# Values estimated by a neural network for materials that may not exist (not simulated directly)

[ML-DFT-r2SCAN] Ga27Sb25N2 [P1, No. 1] (remark: without LO-TO splitting): top optical phonon = 438 cm⁻¹
[ML-r2SCAN+rVV10 with HSE06 band edges] tetragonal TiAlN2(110) [rock salt (100)]/cubic NaF(100) (remark: this method failed a lab check): electron barrier = 1.3 eV
[ML-r2SCAN+rVV10] CuCsTe2(1 0 0) slab [P21/c, No. 14]: ionization potential = 2.8 eV
[ML-r2SCAN+rVV10] two-layer HgBi2Se4 slab (remark: this method failed a lab check): work of separation = 0.37 J/m²
[ML-DFT-r2SCAN] InKAs4 [Pmc21, No. 26]: static permittivity = 12
[ML-DFT-PBEsol] In2MgSiN4(1 0 2) slab [I-42m, No. 121]: surface energy = 1.8 J/m²
[ML-DFT-r2SCAN] AlAu2O3 [Cmc21, No. 36]: bulk modulus = 92 GPa
[ML-r2SCAN with HSE06's shift] amorphous aluminum zirconium oxynitride (Zr/(Al+Zr) = 0.27, N/(N+O) = 0.5) (remark: a learned potential made the glass; this method failed a lab check): estimated Tauc gap = 3.7 eV
[an ML model of a learned potential] amorphous Mg56Si33Ta11 oxide: density = 3.6 g/cm³
[ML-DFT (LDA)] Mn6Ru7Sc4(1 0 0) slab [Im-3m, No. 229]: surface energy = 2.5 J/m²
[ML-r2SCAN+rVV10 with HSE06 band edges] 1L-ZrNCl in contact with Ti(0001) (remark: this method failed a lab check): electron barrier = -0.2 eV
[ML-r2SCAN+rVV10] cubic ThRh3(110) on a cubic InP(100) substrate, fit 2 (remark: this method failed a lab check): work of separation = 3.6 J/m²
[ML-r2SCAN+rVV10] HgS4As2H4Br2 [C2/m, No. 12]: shear modulus = 7 GPa
[ML-DFT-r2SCAN] Ru2Cu2O5 [P1, No. 1]: shear modulus = 50 GPa
[ML-DFT-HSE06] In5AgS8 [P-42m, No. 111]: estimated band gap = 1.6 eV
[ML-DD-RSH-CAM] Rh2BaO4 [Fd-3m, No. 227], point defect V_O (remark: further charges may be stable): transition level above valence band (0/-1) = 2.3 eV
[ML-DFT-HSE06] amorphous silicon aluminum oxynitride (Al/(Si+Al) = 0.1, N/(N+O) = 0.28) (remark: a learned potential made the glass): estimated gap with tail states = 4.9 eV
[ML-DFT-r2SCAN] GaRh4Si [P21/m, No. 11]: bulk modulus = 226 GPa
[ML-DFT-r2SCAN] Th2Pd2InGe [R3m]: shear modulus = 37 GPa
[ML-r2SCAN+rVV10] Be2TeBr2 [P-3m1, No. 164]: mean lattice thermal conductivity with one isotope of each element at 300 K by the Boltzmann equation in r2SCAN = 10 W/(m K)
[ML-r2SCAN+rVV10] Cu3Au(111)/MgB2(10−11) (remark: this method failed a lab check): work of separation = 2.7 J/m²
[ML-r2SCAN+rVV10 with HSE06 band edges] Fm-3m Cs2PbCl6(110) on F-43m InP(110): valence offset (film less substrate) = -1.9 eV
[ML-r2SCAN with HSE06 band edges] Hf3Rh5/AlGaN2(10-10) (remark: this method failed a lab check): electron barrier = 1.8 eV
[ML-DFT-r2SCAN] PdIrBa2Ge [P4/nmm, No. 129]: plasma frequency = 2.1 eV